Surrogate-model predictions

At the ML-predicted r2SCAN+rVV10 level, SrPd5(0001) deposited on VRh3(100) shows a work of separation of 5.01 J/m².

At the ML-predicted r2SCAN+rVV10 level, LaPd3(100) deposited on magnesium oxide (100) (remark: this method failed a lab check: work of separation) shows a work of separation of 1.26 J/m².

According to ML-predicted r2SCAN+rVV10, dicobalt boride (101) deposited on magnesium stannide (110) (remark: this method failed a lab check: work of separation) has a work of separation of 2.47 J/m².

At the ML-predicted r2SCAN+rVV10 level, yttrium hexaboride (111) deposited on Ba2ZnN2(001) (remark: this method failed a lab check: work of separation) shows a work of separation of 0.86 J/m².

At the ML-predicted r2SCAN+rVV10 level, orthorhombic perovskite-structured lanthanum indate (001) covered by strontium(001) (remark: this method failed a lab check: a work of adhesion's change between two substrates) shows a work of separation of 1.82 J/m².

At the ML-predicted r2SCAN+rVV10 level, MnP-structured nickel germanide (111) covered by zinc(0001) (remark: this method has passed no lab check, and failed one on pairs that react) shows a work of separation of 1.38 J/m².

At the ML-predicted r2SCAN+rVV10 level, titanium monoboride (001) deposited on strontium titanate (100) (remark: this method failed a lab check: work of separation) shows a work of separation of 2.84 J/m².

According to ML-predicted r2SCAN+rVV10, Fm-3m Cu(100) on Cmcm Ca3VN3(100) (remark: this method failed a lab check: work of separation) has a work of separation of 1.09 J/m².

At the ML-predicted r2SCAN+rVV10 level, Pm-3m YZn(111) on P-4m2 InGaSb2(100) [zincblende (110)] (remark: this method failed a lab check: work of separation) shows a work of separation of 2.22 J/m².

At the ML-predicted r2SCAN+rVV10 level, Cmcm TaB(001) on Pm-3n V3Si(100) shows a work of separation of 4.39 J/m².

At the ML-predicted r2SCAN+rVV10 level, strontium zinc oxide (101) deposited on Ba2ZnAs2(010) shows a work of separation of 0.87 J/m².

At the ML-predicted r2SCAN+rVV10 level, Pt2B(0001) deposited on germanium selenide (100) (remark: this method failed a lab check: work of separation) shows a work of separation of 1.57 J/m².

According to ML-predicted r2SCAN+rVV10, Ti2GaC(0001) deposited on tungsten monoboride (001) has a work of separation of 5.44 J/m².

At the ML-predicted r2SCAN+rVV10 level, arsenic triselenide (010) deposited on cubic germanium telluride (100) shows a work of separation of 0.32 J/m².

At the ML-predicted r2SCAN+rVV10 level, Cmcm NiB(010) on I-42m Cu2CdSnTe4(101) (remark: this method failed a lab check: work of separation) shows a work of separation of 1.39 J/m².

According to ML-predicted r2SCAN+rVV10, scandium monogermanide (001) deposited on copper(100) has a work of separation of 2.49 J/m².

According to ML-predicted r2SCAN+rVV10, niobium disilicide (10-10) deposited on aluminum diboride (10-11) has a work of separation of 2.71 J/m².

According to ML-predicted r2SCAN+rVV10, bismuth oxybromide (001) deposited on barium ditelluride (112) has a work of separation of 0.34 J/m².

According to ML-predicted r2SCAN+rVV10, dimolybdenum boride (001) deposited on potassium tantalate (100) (remark: this method failed a lab check: work of separation) has a work of separation of 1 J/m².

According to ML-predicted r2SCAN+rVV10, BaCu4S3(010) deposited on zinc oxide (10-10) has a work of separation of 0.78 J/m².

At the ML-predicted r2SCAN+rVV10 level, P-6m2 WC(11-20) on P63/mmc Hf(10-11) shows a work of separation of 5 J/m².

At the ML-predicted r2SCAN+rVV10 level, thulium nitride (100) deposited on silver indium selenide (110) shows a work of separation of 0.61 J/m².

At the ML-predicted r2SCAN+rVV10 level, K-terminated cubic perovskite-structured potassium magnesium fluoride (001) covered by AgMg(110) (remark: this method failed a lab check: a work of adhesion's change between two substrates) shows a work of separation of 0.32 J/m².

According to ML-predicted r2SCAN+rVV10, CoPt(100) deposited on aluminum antimonide (110) (remark: this method failed a lab check: work of separation) has a work of separation of 2.4 J/m².